the triclinic CaGe2O5(100)/cubic Cu3NbSe4(100) interface was studied in ML-r2SCAN+rVV10, where its interface dipole potential equals 0.28 eV.